Please note that all values here are machine-learned estimates of the indicated method's results, not actual calculations or measurements. Some random noise has been added.

Our estimated HSE06 estimate of the total binding energy (neutral cluster relative to all its separate neutral parts, positive if bound) for the Sb2Mg2V cluster in silicon is about 7.0 eV.
With estimated r2SCAN, the segregation energy (minimum dopant energy over interface sites minus its energy within the semiconductor) for O at an interstitial site at an interface site in the Y2Au/Si(110) stack (remark: an idealized interface) is -1.8 eV.
According to estimated HSE06, the pair binding strength (energy by which the neutral pair lies below its separate neutral constituents) for Ta at an interstitial site and substitutional Y on the Si site in adjacent positions in the 4H-SiC lattice equals 2.8 eV.
Our estimated r2SCAN+rVV10 estimate of the film-substrate work of separation (including relaxation, with the impurity remaining on the surface where it is more stable) for an overlayer of Bi(0001) on fluorite-type CoSi2(111) with F at 0.43 monolayer coverage at the buried interface (remark: this method has passed no lab check, and failed one on pairs that react) is about 0.69 J/m2.
